* CrCu2Sn3Au14(111) surface [Pm]: ML-RPBE energy of adsorption of COOH (GGA-RPBE) -0.2 eV
* TbPd2PtB(001) surface [P4mm]: ML-BEEF-vdW, on RPBE's structures O adsorption energy (BEEF-vdW) -1.2 eV
* EuIn6Ni6Sn6 [Cm], (010) surface: an ML model of the study of adsorption in HSE06+D4 (starting from r2SCAN's structures) adsorption energy of oxygen from HSE06 with the D4 dispersion correction -0.1 eV
* Zr2TaC3 [C2/m], (310) surface: an ML model of the study of adsorption in HSE06+D4 (starting from r2SCAN's structures) adsorption energy of hydrogen from HSE06 with the D4 dispersion correction -0.3 eV